# Approximate values from a learned model

When K2SeS (Cm) is calculated with ML-r²SCAN+rVV10, the average electron effective mass is 0.50 m_0.
When C5H4O2Sb4 (P-1) is calculated with ML-r²SCAN+rVV10, the average electron effective mass is 0.79 m_0.
When Cs2RbFr2ReO6 (C2/m) is calculated with ML-r2SCAN, the average electron effective mass is 0.85 m_0.
We ran ML-r²SCAN+U on Nb2WO5I6 (C2) and found that its average electron effective mass is 1.54 m_0.
We ran ML-r²SCAN+rVV10 on NaSnP (P6_3mc) and found that its average electron effective mass is 0.30 m_0.
We ran ML-r2SCAN on Ag5SbRu8Se6S14 (Aem2) and found that its average electron effective mass is 0.99 m_0.
We ran ML-r²SCAN+rVV10 on C14H15NO2 (Aea2) and found that its average electron effective mass is 5.4 m_0.
We ran ML-r²SCAN+rVV10 on C12H15BrO3 (P-1) and found that its average electron effective mass is 7.6 m_0.
We ran ML-r2SCAN on Ca3SiN3 (I-4) and found that its average electron effective mass is 1.06 m_0.
We ran ML-r²SCAN+rVV10, without spin-orbit coupling, over all directions on Zr9NbTl8O24 (P2_1) and found that its average electron effective mass is 1.14 m_0.
When Mg45Cd3As32 (R3) is calculated with ML-r²SCAN, without spin-orbit coupling, over all directions, the average electron effective mass is 0.187 m_0.
We ran ML-r²SCAN+rVV10 on Au2O(TeO3)2 (Pba2) and found that its average electron effective mass is 1.17 m_0.
When K3Rb9Zn3CdH20 (I4/mcm) is calculated with ML-r2SCAN, the average electron effective mass is 0.82 m_0.
When Ho2HfGe6Te9S5 (P-1) is calculated with ML-r2SCAN, the average electron effective mass is 0.47 m_0.
We ran ML-HSE06 with spin-orbit coupling where it matters, over all directions on Ba2Cu2O5 (Pna2_1) and found that its average electron effective mass is 5.1 m_0.
We ran ML-r²SCAN+rVV10 on Cu2NiN2F4 (P2/m) and found that its average electron effective mass is 3.5 m_0.
When Cu8WMo3Te16 (P-4m2) is calculated with ML-r²SCAN+rVV10, the average electron effective mass is 1.58 m_0.
When PdV2F12 (P-1) is calculated with ML-r²SCAN+U, the average electron effective mass is 16.6 m_0.
When SrCeCu2O4 (C2/m) is calculated with ML-r²SCAN+U, the average electron effective mass is 27.3 m_0.
We ran ML-r²SCAN+rVV10 on CsAlSe2 (R-3m) and found that its average electron effective mass is 0.39 m_0.
When CuBe2BSe4 (I-42m) is calculated with ML-r²SCAN+rVV10, the average electron effective mass is 0.44 m_0.
When ZrV6O8 (I-42m) is calculated with ML-r²SCAN+U, the average electron effective mass is 1.67 m_0.
We ran ML-r2SCAN on YCd4O(BO3)3 (Cm) and found that its average electron effective mass is 0.42 m_0.
We ran ML-r²SCAN+rVV10 on Ti2SnO5 (Pbca) and found that its average electron effective mass is 2.17 m_0.